Approximate values from a learned model for known or invented materials (not first-principles results).

When the (001) face of ThMo3B2C2 in Amm2, #38 is calculated with ML-DFT (r2SCAN), the energy of oxygen adsorption with the regularized-restored SCAN (r²SCAN) functional is -2.00 eV.

When the (001) face of Ge4CS6 in P212121, #19 is calculated with ML-r2SCAN+rVV10, the E_vac − E_VBM is 6.02 eV.

We ran ML-hybrid DFT (HSE06) on Cl on O's site in Zn2SiO4 in Pnma (remark: further charges may be stable) and found that its charge-state transition level (0/1-) referenced to the VBM is 4.70 eV.

We ran ML-DFT (r2SCAN) on Ca2HfTi2C2O3 in R-3m, #166 and found that its B_0 is 181 GPa.

When Ba12LiCd2In6Ga3 in I4/mcm, #140 is calculated with ML-DFT (r2SCAN), the B_0 is 22.4 GPa.

We ran ML-r2SCAN+D3 on a-Te-Ge (12 at.% Ge, balance Te) (remark: a learned potential made the glass) and found that its formation energy per atom (ΔE_f) is 0.10 eV/atom.

We ran ML-DFT (r2SCAN) on AlSiO2N in Cc, #9 and found that its electronic dielectric constant is 2.93.

When amorphous As36Ge12Se38Te14 is calculated with an ML model of a learned potential, the mass density is 4.46 g/cm³.

We ran ML-DFT (r2SCAN) on CaY3CuAu3Si4 in P-6m2, #187 and found that its estimated VBM–CBM gap is 0.00 eV.

When Sr4Mg3In in R-3m, #166 is calculated with ML-DFT (r2SCAN), the ρ(300 K) is 31.7 uOhm cm.

When the (010) face of MnFeAlB2 in Amm2, #38 is calculated with ML-DFT (r2SCAN), the electron work function is 4.16 eV.

When the (010) surface of SrAl2O4 in Pnma (from the bulk band edges) is calculated with ML-DFT (r2SCAN), the E_vac − E_VBM is 5.50 eV.

When BiInSeO6 in P312 is calculated with ML-r2SCAN+rVV10, the estimated VBM–CBM gap is 2.00 eV.

We ran ML-r2SCAN+rVV10 on the (013) face of CuCrHfSe4 in Imma, #74 and found that its E_vac − E_VBM is 5.25 eV.

We ran ML-DFT (r2SCAN) on the (11-23) surface of BeAl10ZnCo16 in R-3m and found that its surface energy per unit area is 2.47 J m-2.

When the ScB2/diamond(110) interface is calculated with ML-r2SCAN with HSE06 band edges (remark: this method failed a lab check), the electron Schottky barrier is 4.27 eV.

When N on Se's site in Ag7PSe6 in P213 is calculated with ML-r2SCAN with HSE06 band edges (remark: further charges may be stable), the charge-state transition level (0/1-) referenced to the VBM is 0.14 eV.

We ran ML-r2SCAN+rVV10 on a-Se-Ge-As (30 at.% Ge and 14 at.% As, balance Se) (remark: a learned potential made the glass) and found that its formation energy per atom (E_form) is -0.14 eV/atom.

We ran ML-r2SCAN+rVV10 with HSE06 band edges on Pd(110)/PdSe2 monolayer (remark: this method failed a lab check) and found that its electron Schottky barrier is 1.05 eV.

We ran ML-r2SCAN+rVV10 on the Mo(110)–MgTiO3(10−14) (ilmenite structure) interface (remark: this method failed a lab check) and found that its W_sep is 1.70 J m-2.

We ran ML-DFT (r2SCAN) on Cd5La6O14 in Cmc21, #36 and found that its estimated VBM–CBM gap is 1.98 eV.

When C26H36N2O2 in P-1, #2 is calculated with ML-hybrid DFT (HSE06), the electronic dielectric constant is 2.72.

We ran ML-r2SCAN with HSE06 band edges on a N interstitial defect in low-temperature Ru2Ge3 (in the growth regime where the defect forms most readily) (remark: further charges may be stable) and found that its defect formation enthalpy with the Fermi energy at midgap is 3.91 eV.

We ran ML-r2SCAN+rVV10 on the FeSnTe4 bilayer (remark: this method failed a lab check) and found that its work of separation W_sep is 0.376 J m-2.